Surrogate-model predictions

I4/mmm TiH2(101) on Pm-3m FeNi3(110) by surrogate r²SCAN+rVV10 -> work of separation 3.56 J/m^2
Ba(110)/Y$_2$Si$_2$O$_7$(110) by surrogate r²SCAN+rVV10 (remark: this method failed a lab check: a work of adhesion's change between two substrates) -> work of separation 0.81 J/m^2
cubic HoHg(100)/orthorhombic NbB(111) junction by surrogate r²SCAN+rVV10 -> work of separation 3.44 J/m^2
cubic Ti$_2$C(110)/hexagonal AlB$_2$(10-11) junction by surrogate r²SCAN+rVV10 -> work of separation 4.49 J/m^2
cubic Cs(110)/cubic LiZnN(110) junction by surrogate r²SCAN+rVV10 (remark: this method failed a lab check: work of separation) -> work of separation 0.44 J/m^2
orthorhombic CuTe(001)/hexagonal TiB$_2$(10-12) junction by surrogate r²SCAN+rVV10 -> work of separation 1.43 J/m^2
Ca(111)/Zr-terminated SrZrO$_3$(101) by surrogate r²SCAN+rVV10 (remark: this method failed a lab check: a work of adhesion's change between two substrates) -> work of separation 1.2 J/m^2
orthorhombic Ta$_5$B$_6$(010)/tetragonal Ti$_5$Te$_4$(110) junction by surrogate r²SCAN+rVV10 -> work of separation 1.93 J/m^2
cubic YB$_{12}$(111)/cubic Li(110) junction by surrogate r²SCAN+rVV10 -> work of separation 3.09 J/m^2
CuPd(110) on Ta2Si(101) (CuAl2 structure) by surrogate r²SCAN+rVV10 (remark: this method has passed no lab check, and failed one on pairs that react) -> work of separation 4.31 J/m^2
tetragonal HfO$_2$(101)/rhombohedral Sb$_2$TeSe$_2$(0001) junction by surrogate r²SCAN+rVV10 -> work of separation 0.33 J/m^2
cubic LiTl(100)/hexagonal C(0001) junction by surrogate r²SCAN+rVV10 -> work of separation 0.75 J/m^2
TiO$_2$(101) (I4$_1$/amd)/cubic BaO(100) junction by surrogate r²SCAN+rVV10 -> work of separation 1.01 J/m^2
Fddd RuGa2(001) on F-43m AgI(111)A by surrogate r²SCAN+rVV10 -> work of separation 0.95 J/m^2
Mg(0001)/LaScO$_3$(010) by surrogate r²SCAN+rVV10 (remark: this method failed a lab check: a work of adhesion's change between two substrates) -> work of separation 1.45 J/m^2
P4/nmm InBi(102) on Fm-3m Rb2Se(111) by surrogate r²SCAN+rVV10 (remark: this method failed a lab check: work of separation) -> work of separation 0.44 J/m^2
GaSe(0001) (P-6m2)/rhombohedral YOF(0001) junction by surrogate r²SCAN+rVV10 -> work of separation 0.35 J/m^2
Im-3m W(111) on P63/mmc SrAgP(0001) by surrogate r²SCAN+rVV10 (remark: this method failed a lab check: work of separation) -> work of separation 3.36 J/m^2
TiN(001)/TiAl-terminated Ti$_3$AlN(001) by surrogate r²SCAN+rVV10 (remark: this method has passed no lab check, and failed one on pairs that react) -> work of separation 2.12 J/m^2
tetragonal BaMoO$_4$(112)/cubic MgIn$_2$S$_4$(100) junction by surrogate r²SCAN+rVV10 -> work of separation 0.53 J/m^2
cubic ScAl$_3$(110)/cubic InSb(110) junction by surrogate r²SCAN+rVV10 (remark: this method failed a lab check: work of separation) -> work of separation 1.36 J/m^2
hexagonal ZrTe(10-10)/orthorhombic PtGe$_2$(110) junction by surrogate r²SCAN+rVV10 -> work of separation 0.73 J/m^2
tetragonal In(001)/tetragonal TiAlN$_2$(110) [rock salt (100)] junction by surrogate r²SCAN+rVV10 -> work of separation 0.85 J/m^2
hexagonal Hf(0001)/hexagonal WC(11-20) junction by surrogate r²SCAN+rVV10 -> work of separation 4.97 J/m^2